Estimates from a network trained on simulations for known or invented materials (not first-principles results):

Crystal & Space group & Case & Method & Remark & Result \\
\hline
YSc$_{2}$Se$_{3}$ & R3m & - & ML-r²SCAN & without LO-TO splitting & highest phonon wavenumber at q = 0 (without LO–TO splitting) 265 cm^-1 \\
Pt$_{3}$Sn(111) bonded to HfO$_{2}$(001) (baddeleyite type) & - & - & ML-r²SCAN+rVV10 & this method failed a lab check & ideal work of separation (W$_{sep}$) 1.14 J/m2 \\
CrAuO$_{2}$ & R-3m & - & ML-r²SCAN & - & shear modulus of elasticity 64 GPa \\
Cs5W5Br12Cl8O5 & C2/m & - & ML-r²SCAN+U & - & effective mass of electrons 9.9 mₑ \\
C$_{4}$H$_{32}$Ta$_{2}$O$_{20}$P$_{4}$Zn & P-1 & - & ML-r²SCAN+rVV10 & - & m$_{h}$ 16.4 mₑ \\
Ni & P6$_{3}$/mmc & cobalt dissolved at low concentration & ML-r²SCAN & - & solution energy referenced to the solute's elemental chemical potential -0.06 eV \\
amorphous Hf48Al20Ag20Zr12 oxide & - & - & ML-r²SCAN & a learned potential made the glass & low-frequency dielectric constant 17.7 \\
Ti2Ag6B & Fm-3m & (331) surface & ML-r²SCAN+rVV10 & - & vacuum work function 4.32 eV \\